Machine-learning estimates, not calculations

At the ML-HSE06 level, C on Al's site next to Cu on Al's site in α-Al2O3 shows a binding energy of the +1 complex of 1.12 eV.